# Neural-network predictions for materials that may not exist (not first-principles results)

With ML-DFT-r2SCAN, we obtain for HfTa2CuTe6Pt [R-3m] a compression modulus of 46.2 GPa.

With ML-DFT-r2SCAN, we obtain for amorphous La–Hf–Al–O (16.2 at.% La, 11.7 at.% Hf, 9.8 at.% Al and 62.3 at.% O) (remark: a learned potential made the glass) a static dielectric constant of 19.3.

With ML-GW (G0W0 from r²SCAN), we obtain for monoclinic ThBe3Cu6Si4S16 [#4] a predicted E_g of 2.43 eV.

With ML-r²SCAN+rVV10 with HSE06 band edges, we obtain for a film of Mg(0001) on GeO2(100) (rutile structure) an n-type SBH of -0.15 eV.